Ho5Zn4AgTe2S10 (P3m1, #156) by ML-r2SCAN+rVV10 and r2SCAN => largest longitudinal piezoelectric stress constant 0.28 C/m²
Sn3RhPo (Cmcm) by ML-r²SCAN => volume-specific absorption cross-section σ_abs/V of a small sphere in H₂O (400–700 nm) 12.0 μm²/μm³